Learned estimates of DFT results for known or invented materials (not calculations):

* Pd alloyed with In (T = 800 K): ML-r2SCAN grain-boundary segregation free energy ΔG$_{seg}$ -0.09 eV
* cesium cadmium arsenide (CsCdAs) [P4/nmm, no. 129]: ML-HSE06 predicted band gap 0.75 eV
* BaPrCdSbSe$_{2}$ [Pnma, no. 62]: ML-r²SCAN+rVV10 (remark: 4f levels left out) predicted band gap 0.51 eV
* Im-3m Na(110) on Fm-3m PbSe(100): ML-r²SCAN+rVV10 with HSE06 band edges (remark: this method failed a lab check) electron barrier height -0.62 eV
* Ga [Fd$\bar{3}$m, no. 227], dilute Bi impurity: ML-r2SCAN heat of solution with respect to the pure elemental solute 1.15 eV
* zirconium arsenide (Zr$_{5}$As$_{2}$) [C2/c, no. 15], (111) surface: ML-r2SCAN workfunction 3.38 eV
* Sc$_{3}$B$_{8}$C$_{3}$ [R3m, no. 160]: ML-r2SCAN ω$_{p}$ 3.38 eV
* ZrCr2PbSeO5 [P63/mmc], interstitial Se: ML-HSE06 (remark: further charges may be stable) (0/+) thermodynamic transition level above the valence band edge 0.58 eV
* amorphous As77La23 oxynitride with 38% N: ML-r2SCAN (remark: a learned potential made the glass) predicted E$_{g}$ including tail states 2.55 eV
* GaAs$_{0.5625}$Sb$_{0.4375}$/In$_{0.75}$Ga$_{0.25}$As heterojunction, pseudomorphic on InP(001): ML-HSE06 + SOC (remark: this method failed a lab check) valence band step from In$_{0.75}$Ga$_{0.25}$As to GaAs$_{0.5625}$Sb$_{0.4375}$ 0.28 eV
* amorphous Pb69Y31 oxynitride with 40% N: ML-r²SCAN+rVV10 (remark: a learned potential made the glass) modulus of elasticity 45.7 GPa
* Gd3Co11B4 [P6/mmm], (10-10) surface: ML-r2SCAN workfunction 3.74 eV
* Fm-3m LaSb(100) on Fm-3m Yb(111): ML-r²SCAN+rVV10 (remark: this method failed a lab check) W$_{sep}$ 1.38 J/m2
* MoO$_{3}$ bilayer: ML-r²SCAN+rVV10 (remark: this method failed a lab check) work of separation W$_{sep}$ 0.381 J/m2
* Nb$_{6}$C$_{5}$ (11$\bar{1}$) with a Pt (111) overlayer: ML-r²SCAN+rVV10 (remark: this method failed a lab check) W$_{sep}$ 4.26 J/m2